Machine-learning estimates for real and hypothetical materials:

Calculations on melt-quenched amorphous S37Ge13Se28Si22 with ML-r2SCAN+D3 (remark: a learned potential made the glass) yield an E_form of -0.41 eV atom⁻¹.

With ML-r2SCAN meta-GGA, we obtain for melt-quenched amorphous 73SiO2–27MgO (mol%) (remark: a learned potential made the glass) an E_form of -2.91 eV atom⁻¹.

With ML-r2SCAN meta-GGA, we obtain for amorphous As96Ti4 oxynitride with 8% N (remark: a learned potential made the glass) an E_form of -1.72 eV atom⁻¹.

With ML-r2SCAN meta-GGA, we obtain for melt-quenched amorphous 60.8TiO2–17Y2O3–22.2SiO2 (mol%) (remark: a learned potential made the glass) an E_form of -3.19 eV atom⁻¹.

With ML-r2SCAN+D3, we obtain for melt-quenched amorphous As28Ga15Te57 (remark: a learned potential made the glass) an E_form of -0.03 eV atom⁻¹.

Calculations on amorphous Y48Al26Si26 oxynitride with 22% N with ML-r2SCAN meta-GGA (remark: a learned potential made the glass) yield an E_form of -2.95 eV atom⁻¹.

Calculations on amorphous As21Si11Ga7Te55Se6 with ML-r2SCAN+D3 (remark: a learned potential made the glass) yield an E_form of -0.01 eV atom⁻¹.

With ML-r2SCAN+D3, we obtain for amorphous Ge29Si18Te42S11 (remark: a learned potential made the glass) an E_form of -0.01 eV atom⁻¹.

Calculations on melt-quenched amorphous 60.3SiO2–28.2Al2O3–11.5MgO (mol%) with ML-r2SCAN meta-GGA (remark: a learned potential made the glass) yield an E_form of -3.00 eV atom⁻¹.

With ML-r2SCAN meta-GGA, we obtain for melt-quenched amorphous Si0.55Y0.45O0.963N0.542 (remark: a learned potential made the glass) an E_form of -2.62 eV atom⁻¹.

Calculations on amorphous Si42Se36Te22 with ML-r2SCAN+D3 (remark: a learned potential made the glass) yield an E_form of -0.20 eV atom⁻¹.

With ML-r2SCAN meta-GGA, we obtain for melt-quenched amorphous 64SiO2–36TiO2 (mol%) (remark: a learned potential made the glass) an E_form of -2.94 eV atom⁻¹.

With ML-r2SCAN meta-GGA, we obtain for melt-quenched amorphous 85.1SiO2–11.5La2O3–3.4Y2O3 (mol%) (remark: a learned potential made the glass) an E_form of -3.13 eV atom⁻¹.

Calculations on melt-quenched amorphous Si0.78Mg0.14Sc0.08O0.987N0.555 with ML-r2SCAN meta-GGA (remark: a learned potential made the glass) yield an E_form of -2.23 eV atom⁻¹.

Calculations on melt-quenched amorphous As30Te57Se13 with ML-r2SCAN+D3 (remark: a learned potential made the glass) yield an E_form of 0.10 eV atom⁻¹.

With ML-r2SCAN meta-GGA, we obtain for melt-quenched amorphous Si0.38Sc0.23Mg0.23Ti0.16O1.123N0.355 (remark: a learned potential made the glass) an E_form of -2.65 eV atom⁻¹.